Surrogate-model predictions

compound; theory; remark; work of separation [J/m²]
orthorhombic BaAg2(112)/orthorhombic CuSe2(101); ML-estimated r2SCAN+rVV10; -; 1.7
Pm-3m TiRu(110) on Fm-3m PbTe(110); ML-estimated r2SCAN+rVV10; this method failed a lab check: work of separation; 1.9
orthorhombic Mo2C(101)/trigonal BaZnO2(10-10); ML-estimated r2SCAN+rVV10; this method failed a lab check: work of separation; 2.9
I-42m Cu2HgSiTe4(110) on R-3c GaF3(10-14); ML-estimated r2SCAN+rVV10; -; 0.5
hexagonal TaSi2(10-11)/tetragonal ZnF2(100); ML-estimated r2SCAN+rVV10; this method failed a lab check: work of separation; 1.3
cubic Mg3NF3(100)/tetragonal Mg2NF(001); ML-estimated r2SCAN+rVV10; -; 2
cubic CoAl(111)/hexagonal Nb3S4(10-10); ML-estimated r2SCAN+rVV10; -; 2.7
P6/mmm YGa2(11-20) on P63/mmc InSe(0001); ML-estimated r2SCAN+rVV10; this method failed a lab check: work of separation; 0.5
tetragonal Mo5Ge3(101)/cubic Li(110); ML-estimated r2SCAN+rVV10; -; 2.2
cubic Au(111)/hexagonal ZnS(0001)A; ML-estimated r2SCAN+rVV10; this method failed a lab check: work of separation; 1.1
orthorhombic Cu2GeTe3(121)/hexagonal Re(0001); ML-estimated r2SCAN+rVV10; -; 2.4
hexagonal Ba4Ta2O9(10-10)/hexagonal SrTa4O11(10-12); ML-estimated r2SCAN+rVV10; -; 1.4
orthorhombic Ni3B(001)/orthorhombic ZnGeN2(100); ML-estimated r2SCAN+rVV10; this method failed a lab check: work of separation; 3.2
cubic Cu(111)/cubic LaCd(100); ML-estimated r2SCAN+rVV10; -; 2.5
YPO4(100) (zircon type) with a Cu3Au(111) overlayer; ML-estimated r2SCAN+rVV10; this method failed a lab check: a work of adhesion's change between two substrates; 0.7
cubic PrPt2(100)/monoclinic Pb2O3(10-1); ML-estimated r2SCAN+rVV10; this method failed a lab check: work of separation; 3.3
Pm-3m ThTe(110) on Pnma Sb2Se3(101); ML-estimated r2SCAN+rVV10; this method failed a lab check: work of separation; 1.4
Y2SiO5(−111) (X2 oxyorthosilicate type) with a CuZn(110) overlayer; ML-estimated r2SCAN+rVV10; this method failed a lab check: a work of adhesion's change between two substrates; 1
I4/mcm V5Si3(101) on R-3c TeO3(01-12); ML-estimated r2SCAN+rVV10; this method failed a lab check: work of separation; 6.7
orthorhombic Sb2Se3(101)/trigonal CaCd2P2(10-11); ML-estimated r2SCAN+rVV10; -; 0.5
rhombohedral Bi4Se3(0001)/rhombohedral Ge4As2Te7(0001); ML-estimated r2SCAN+rVV10; this method failed a lab check: work of separation; 0.4
rhombohedral Bi(01-12)/cubic ZnTe(111)B; ML-estimated r2SCAN+rVV10; this method failed a lab check: work of separation; 0.4
TaN(11-20) (P-6m2)/cubic HfO2(110); ML-estimated r2SCAN+rVV10; this method failed a lab check: work of separation; 3.1
tetragonal YSi2(001)/tetragonal MnPt(001); ML-estimated r2SCAN+rVV10; -; 4.3